Machine-learning estimates, not calculations

ML-estimated r²SCAN+rVV10 gives a cubic RhSi(110)/hexagonal Nb2AlC(0001) stack a work of separation of 4.37 J/m². ML-estimated r²SCAN+rVV10 predicts that a tetragonal TiGa3(001)/hexagonal MoC(10-10) stack has a work of separation of 4.15 J/m². ML-estimated r²SCAN+rVV10 gives an α-Ta(100)/orthorhombic PtGe(011) stack a work of separation of 3.82 J/m². ML-estimated r²SCAN+rVV10 predicts that a hexagonal Be(0001)/orthorhombic YCuS2(100) stack (remark: this method failed a lab check: work of separation) has a work of separation of 0.97 J/m².